Estimated by a model fitted to DFT

ML-estimated r2SCAN+rVV10 predicts that Rh2P(100) [Fm-3m]/Ir(111) [Fm-3m] has a work of separation of 4.9 J/m².

ML-estimated r2SCAN+rVV10 predicts that Cu2CdGeSe4(001) [I-42m]/Ba2CaWO6(001) [I4/m] has a work of separation of 0.9 J/m².

ML-estimated r2SCAN+rVV10 gives PdS(110) [P42/m]/Ar(100) [Fm-3m] a work of separation of 0.1 J/m².

ML-estimated r2SCAN+rVV10 predicts that F-43m LuNiSb(100) on F-43m BP(100) has a work of separation of 2.7 J/m².

ML-estimated r2SCAN+rVV10 predicts that SrSnO3(010) [Pnma]/NaYS2(10-14) [R-3m] has a work of separation of 2 J/m².

ML-estimated r2SCAN+rVV10 predicts that Fm-3m HfB12(100) on P63/mmc Ta2GaC(0001) has a work of separation of 5.1 J/m².

ML-estimated r2SCAN+rVV10 predicts that Hf2Si(001) [I4/mcm]/GaN(100) [F-43m] (remark: this method failed a lab check: work of separation) has a work of separation of 5.6 J/m².

ML-estimated r2SCAN+rVV10 gives RbDyS2(11-20) [R-3m]/KErS2(0001) [R-3m] a work of separation of 0.5 J/m².

ML-estimated r2SCAN+rVV10 gives Cu(111) [Fm-3m]/Hf(10-11) [P63/mmc] a work of separation of 3.9 J/m².

ML-estimated r2SCAN+rVV10 predicts that MoN(10-10) [P63mc]/Zr3O(10-11) [R-3c] has a work of separation of 3.9 J/m².

ML-estimated r2SCAN+rVV10 predicts that the Co(0001)–NaF(001) interface (remark: this method failed a lab check: a work of adhesion's change between two substrates) has a work of separation of 0.4 J/m².

ML-estimated r2SCAN+rVV10 predicts that V2AlC(0001) [P63/mmc]/MoO3(100) [Pnma] (remark: this method failed a lab check: work of separation) has a work of separation of 3.3 J/m².